Formula	Method	Remark	Electron barrier [eV]
Pm-3m PrMg(100) on Fd-3m MgAl2O4(100)	ML-r²SCAN+rVV10 with HSE06 band edges	this method failed a lab check; 4f levels left out	2.3
BaNb4O6(001)/SrP(10-10) interface	ML-r²SCAN+rVV10 with HSE06 band edges	this method failed a lab check	0.6
HfSi(210)/PbS(100) interface	ML-r²SCAN+rVV10 with HSE06 band edges	this method failed a lab check	-0.2
YSe(100)/MgB4(101) interface	ML-r²SCAN+rVV10 with HSE06 band edges	this method failed a lab check	0.8
In(001)/BAs(110) interface	ML-r²SCAN+rVV10 with HSE06 band edges	this method failed a lab check	1.5
Ti3Se4(10-10)/Cu2HgSiS4(010) interface	ML-r²SCAN+rVV10 with HSE06 band edges	this method failed a lab check	0.5
Nb3B4(001)/trigonal La2O3(01-11) interface	ML-r²SCAN+rVV10 with HSE06 band edges	this method failed a lab check	1.2
CoGe(110)/CdBr2(0001) [4H polytype] interface	ML-r²SCAN+rVV10 with HSE06 band edges	this method failed a lab check	0.4
Fm-3m Ni(100) on P63mc AlN(10-10)	ML-r²SCAN+rVV10 with HSE06 band edges	this method failed a lab check	3.1
Ni2B(211)/Zn3BN3(10-12) [P63/mmc] interface	ML-r²SCAN+rVV10 with HSE06 band edges	this method failed a lab check	0.7
HoAs(100)/ZnAs2(100) interface	ML-r²SCAN+rVV10 with HSE06 band edges	this method failed a lab check; 4f levels left out	0.7
HfSi2(010)/PbZrO3(001) interface	ML-r²SCAN+rVV10 with HSE06 band edges	this method failed a lab check	0.3